Estimates, from a fitted model

Columns: ML-estimated formation enthalpy [eV/atom]; ML-estimated volume per atom [Å³]
ThRu3 (space group Pm-3m), -0.16, 17.46
Pa₃Bi₄, -0.54, 29.0
PuGe (space group Fm-3m), -0.75, 23.4
PuSe₂, -1.62, 23.3